monoclinic Ca2GeVO6 in P21/c, No. 14, neutral vanadium monovacancy, V-rich regime; ML-r²SCAN+U; formation energy: 7.22 eV
tetragonal SnZn2AuCa in I4mm, No. 107, neutral tin monovacancy, Sn-rich regime; ML-DFT-r2SCAN; formation energy: 1.46 eV
tetragonal InNbTa2 (1 1 1) in P4/mmm, No. 123; ML-DFT-r2SCAN; work function: 4.45 eV
tetragonal Y4Si2O7Se3 in I41/amd, No. 141; ML-r²SCANh; static dielectric constant: 18.0